Q: What does ML-r²SCAN give for orthorhombic In2ZnAu2 (space group Pmmn)?
A: The ε_2^inter(2 eV) is 20.3.

Task: estimate the ML-r2SCAN+rVV10 result for cubic Hg2Sn3Sb2N4 (space group Fm-3m).
Answer: density of states at the Fermi level 0.222 per eV per atom

Q: What does ML-r²SCAN give for Be9Cr2MoN12 (space group P4/nbm) (at 300 K)?
A: The lattice thermal conductivity κ_l in the c direction is 34.0 W/m·K.

Task: estimate the ML-r²SCAN result for orthorhombic La4AgSr (space group Cmcm).
Answer: imaginary part of the dielectric function at 633 nm 17.8

Q: What does ML-HSE give for CaBi3Sb17P (space group C2/m)?
A: The predicted band gap with SOC is 0.00 eV.

Q: What does ML-r²SCAN give for orthorhombic Co3TaTi2 (space group Imma)?
A: The stiffness coefficient c12 is 118 GPa.

Task: estimate the ML-HSE06+SOC result for Ga0.6875In0.3125N/In0.125Al0.625Ga0.25N on Al0.5Ga0.5N(10−10).
Answer: predicted band gap E_g of the first layer 2.06 eV

Task: estimate the ML-r²SCAN result for tetragonal Tl2CuFe3Mn2 (space group P4_2/nnm).
Answer: mass density 9.9 g/cc

Q: What does ML-r²SCAN give for Ti5Fe2GaC5 (space group P4/mmm) (remark: probably metallic, and in good metals electrons carry most of the heat)?
A: The minimum lattice thermal conductivity κ_min is 2.10 W/m·K.

Task: estimate the ML-r²SCAN result for tetragonal In2Rh2PtIrTi2 (space group P-4m2).
Answer: largest principal value of ω_p 4.29 eV

Q: What does ML-r²SCAN give for orthorhombic La3Si2O8Cl (space group Pnma)?
A: The energy separation between the two highest valence bands is 0.000 eV.

Task: estimate the ML-r2SCAN+U result for Ni2FePO6 (space group P1).
Answer: stiffness coefficient c44 83.7 GPa